A fitted model's guesses for possibly hypothetical materials (not first-principles results):

At the ML-r2SCAN level, La2Si3BMo3Ru2 (P4/mmm) shows a volume-normalised absorption cross-section of a small spherical particle in water over 700–1350 nm of 5.38 μm²/μm³.
At the ML-r2SCAN level, Sn2W2La2C (C2/m) shows a volume-normalised absorption cross-section of a small spherical particle in water over 700–1350 nm of 4.96 μm²/μm³.
According to ML-r2SCAN, Sn6Ca16Ba2S3 (Fdd2) has a volume-normalised absorption cross-section of a small spherical particle in water over 700–1350 nm of 4.60 μm²/μm³.
At the ML-r2SCAN level, AlGa4Co (I4/mcm) shows a volume-normalised absorption cross-section of a small spherical particle in water over 700–1350 nm of 3.07 μm²/μm³.
According to ML-r2SCAN, Al2GaPtBa (I4mm) has a volume-normalised absorption cross-section of a small spherical particle in water over 700–1350 nm of 4.63 μm²/μm³.
According to ML-r2SCAN, Au4Pd4Y3 (I-43m) has a volume-normalised absorption cross-section of a small spherical particle in water over 700–1350 nm of 5.53 μm²/μm³.
According to ML-r2SCAN, Pt4BiCu3Zn8 (I4/mmm) has a volume-normalised absorption cross-section of a small spherical particle in water over 700–1350 nm of 3.17 μm²/μm³.
According to ML-r2SCAN, Pd4Zn4Mg4La (I4/mmm) has a volume-normalised absorption cross-section of a small spherical particle in water over 700–1350 nm of 3.32 μm²/μm³.
According to ML-r2SCAN, PtYIn (P63/mmc) has a volume-normalised absorption cross-section of a small spherical particle in water over 700–1350 nm of 6.99 μm²/μm³.
According to ML-r2SCAN, Pd4Hf3Sc (I4/mmm) has a volume-normalised absorption cross-section of a small spherical particle in water over 700–1350 nm of 5.98 μm²/μm³.
According to ML-r2SCAN, Ti5CoPt2 (P-4m2) has a volume-normalised absorption cross-section of a small spherical particle in water over 700–1350 nm of 3.88 μm²/μm³.
At the ML-r2SCAN level, Sn6Mn2Ti10Mg6Ca9 (C2/m) shows a volume-normalised absorption cross-section of a small spherical particle in water over 700–1350 nm of 5.23 μm²/μm³.